Estimated by a model fitted to DFT

formula  method  remark  work of separation [J/m^2]
hexagonal NbN(10-10)/Ga2Te5(121) interface  ML-estimated r2SCAN+rVV10  this method failed a lab check: work of separation  0.6
ZrW2(111)/V(110) interface  ML-estimated r2SCAN+rVV10  -  5.7
I4/mcm Nb5Si3(100) on P-421c Pd4S(001)  ML-estimated r2SCAN+rVV10  -  4.9
Co2AlSi2(0001)/ScGe(001) interface  ML-estimated r2SCAN+rVV10  -  2.4
YZn(100)/CuInSe2(101) interface  ML-estimated r2SCAN+rVV10  this method failed a lab check: work of separation  2.7
TaN(11-20) (P-6m2)/Ba2BiSbO6(10-11) interface  ML-estimated r2SCAN+rVV10  this method failed a lab check: work of separation  2.4
Cmcm ScSi(001) on P-421m BaS3(001)  ML-estimated r2SCAN+rVV10  this method failed a lab check: work of separation  2.3
HfH2(112)/TaNi2(001) interface  ML-estimated r2SCAN+rVV10  -  3.6
BaNbO3(100)/rhombohedral CuAlO2(01-12) interface  ML-estimated r2SCAN+rVV10  this method failed a lab check: work of separation  1.6
Ti3AlC2(0001)/CdP2(100) interface  ML-estimated r2SCAN+rVV10  this method failed a lab check: work of separation  2.5
Pm-3m PbTiO3(110) on I-42d MgGeP2(110)  ML-estimated r2SCAN+rVV10  -  1.5
Hf3Ge2(110)/Cu6Sn5(100) interface  ML-estimated r2SCAN+rVV10  -  2.9
Lu(0001)/Si3Ge(210) [diamond structure (310)] interface  ML-estimated r2SCAN+rVV10  this method failed a lab check: work of separation  3.1
Nb4O5(201)/Sr2NI(0001) interface  ML-estimated r2SCAN+rVV10  this method failed a lab check: work of separation  0.3
CaWO4(101)/ZnSiN2(120) interface  ML-estimated r2SCAN+rVV10  -  1.2
Ti2O(0001)/Er(0001) interface  ML-estimated r2SCAN+rVV10  -  3.6
MgAu(110)/CaAg(001) interface  ML-estimated r2SCAN+rVV10  -  1.7
TiGa3(112)/CeO2(110) interface  ML-estimated r2SCAN+rVV10  this method failed a lab check: work of separation  1.6
Fm-3m DyH2(111) on I-42m Cu2HgSiTe4(103)  ML-estimated r2SCAN+rVV10  this method failed a lab check: work of separation  1.2
CoGa(110)/ThRh3(111) interface  ML-estimated r2SCAN+rVV10  -  3.5
V(110)/ZnF2(100) interface  ML-estimated r2SCAN+rVV10  this method failed a lab check: work of separation  2.7
ThN(100)/B6O(01-12) interface  ML-estimated r2SCAN+rVV10  this method failed a lab check: work of separation  3.3
BAs(111)B/K3As(10-10) interface  ML-estimated r2SCAN+rVV10  -  1.2
CaP(10-10)/CsAgO(110) interface  ML-estimated r2SCAN+rVV10  -  0.9
Cmcm TaB(010) on Pmc21 ScAlN2(010) [wurtzite (10-10)]  ML-estimated r2SCAN+rVV10  this method failed a lab check: work of separation  2.9
Ru(10-11)/Ta(110) interface  ML-estimated r2SCAN+rVV10  -  6
P42/mnm CrO2(110) on P-4m2 CdZnTe2(100) [zincblende (110)]  ML-estimated r2SCAN+rVV10  this method failed a lab check: work of separation  1
Hf2Ge(112)/Mo(100) interface  ML-estimated r2SCAN+rVV10  -  4.6
hexagonal NbN(10-12)/Ag(100) interface  ML-estimated r2SCAN+rVV10  -  2.8
RuAl(110) on GaPO4(01−12) (berlinite structure)  ML-estimated r2SCAN+rVV10  this method failed a lab check: a work of adhesion's change between two substrates  1.4
NiSi2(110)/Dy(10-10) interface  ML-estimated r2SCAN+rVV10  -  3.5
Cu6Sn5(110)/TiSi2(010) (Fddd) interface  ML-estimated r2SCAN+rVV10  -  2.4